Estimated by a model fitted to DFT

Formula; Method; Remark; Separation work [J/m²]
cubic Ir(111)/rhombohedral CuInO2(11-20); estimated r²SCAN+rVV10; this method failed a lab check: work of separation; 1.79
C40 NbGe2(10-10)/fcc Pb(100); estimated r²SCAN+rVV10; -; 1.49
hcp Tl(10-11)/cubic BeS(110); estimated r²SCAN+rVV10; this method failed a lab check: work of separation; 0.38
cubic Fe(110)/orthorhombic Ag2GeO3(001); estimated r²SCAN+rVV10; this method failed a lab check: work of separation; 2.58